Calculated results with some random noise added

Formula; Symmetry; System; Functional; Remark; Result
bulk hexagonal BN; -; O atom occupying a N site next to a V_B vacancy; approximate HSE06; v_B can rearrange into a lower defect; binding energy at E_F = mid-gap 4.17 eV
HfSiO4; I41/amd; nearest-neighbour pair of Al occupying one Si site and P on the Si sublattice; approximate HSE06; "Al_Si–P_Si(-4) has rearranged away from the named sites; some electrons of Al_Si–P_Si(-4) may be the host's own; some electrons of P_Si(-3) may be the host's own"; stabilization energy of the pair in Al_Si(-1) + P_Si(-3) → Al_Si–P_Si(-4) -0.68 eV